Estimated by a model fitted to DFT

## 4H-carborundum, As_Si-Pd_C complex
estimated DFT-HSE06 results
binding energy (positive if they attract) (As_Si(+1) + Pd_C(-2) → As_Si–Pd_C(-1)): 1.65 eV

## quartz (silicon dioxide) in P3_221, No. 154, F_O-P_O complex
ML-predicted DFT-HSE06 results
binding energy (positive if they attract) (Fermi level at mid-gap): 2.75 eV

## monoclinic HfO2 in P21/c, Nb on Hf's site next to Nb on Hf's site
ML-DFT-HSE06 results
binding energy (positive if they attract) (Nb_Hf(0) + Nb_Hf(+1) → Nb_Hf–Nb_Hf(+1)): 0.11 eV

## θ-aluminium oxide in C2/m, No. 12, S_O-H_i complex
ML-DFT-HSE06 results
binding energy (positive if they attract) (S_O(0) + H_i(+1) → S_O–H_i(+1)): 0.34 eV

## wurtzite aluminium nitride, Ge_Al-Ta_Al complex
ML-DFT-HSE06 results
binding energy (positive if they attract) (Fermi level at mid-gap): -1.07 eV

## c-indium sesquioxide, Co_i-F_i complex
estimated DFT-HSE06 results
binding energy (positive if they attract) (between neutral defects): 2.25 eV

## monoclinic zirconium oxide, Si_Zr-Zn_Zr complex
ML-predicted DFT-HSE06 results
binding energy (positive if they attract) (Si_Zr(0) + Zn_Zr(0) → Si_Zr–Zn_Zr(0)): 1.01 eV

## β-gallia in C2/m, No. 12, P_O-V_Ga complex
ML-predicted DFT-HSE06 results
remark: shallow levels aren't counted
transition level above valence band (+5/+4): 1.16 eV